Note: every value here is a machine-learned estimate of the named method's result; none was calculated or measured. Some random noise has been added.

[ML-HSE06] The E_b (neutral defects, energy cost of separating the pair) for the La-Mn pair (La_Cd–Mn_i) in cubic CdTe is 1.13 eV.
ML-HSE06 | the lithium-lithium pair (Li_Ce–Liᵢ) in ceria (cerium(IV) oxide) (#225) | pairing energy (energy released on pairing) for neutral pair from neutral constituents | 4.3 eV
Density functional theory with ML-HSE06 puts the association energy (neutral pair from neutral constituents, energy released on pairing) for a Pt_Ga-Al_i pair in GaAs at 2.3 eV.
In the ML-HSE06 description of a defect pair of the N interstitial and As substituting for Y (N_i–As_Y) in C-type yttrium(III) oxide, the binding energy (positive if they attract) (between neutral defects) is 3.8 eV.
The ML-HSE06 prediction for the binding energy (cost of moving the two defects far apart, all species neutral) of a single Li adatom and a single Y atom replacing Mo side by side in single-layer MoS2 is 2.4 eV.
Property: binding energy (positive if they attract) (between neutral defects); system: a vacancy on the Zn sublattice neighboring Zr incorporated on the Ga sublattice in InGaZnO4 (P2/m, atomically ordered alloy); ML-HSE06 value: about 3.09 eV.
The ML-HSE06 value of the binding energy E<sub>b</sub> (positive = bound) for neutral pair from neutral constituents for an interstitial Mn atom neighboring a Bi-for-O substitution (Mn<sub>i</sub>–Bi<sub>O</sub>) in hafnon (hafnium silicate) is 3.9 eV.
Method: ML-HSE06; property: binding energy Eb (isolated defects minus complex) for neutral pair from neutral constituents; structure: Co in an interstitial position next to a Zr-on-Mo substitution in 2H-molybdenum disulfide; value: 1.1 eV.
Within the ML-HSE06 approximation, the E_bind for neutral defects (positive means attraction) for a Vac_O-In_Zr pair in monoclinic ZrO2 (P2_1/c) takes the value 4.0 eV.
Here the binding energy (positive if bound) for neutral pair from neutral constituents for the W_{i}-Bi_{O} associate in disilicon dinitride oxide (Cmc21) is given by ML-HSE06 as 3.6 eV.
